Surrogate-model predictions

crystal & symmetry & case & method & E_b (C_S^{-} + N_i^{0} -> (C_S–N_i)^{-}, energy cost of separating the pair) [eV] \\
\hline
molybdenite (molybdenum disulfide) & P63/mmc & defect pair of S-site C and N at an interstitial site & ML-predicted HSE & 2.18 \\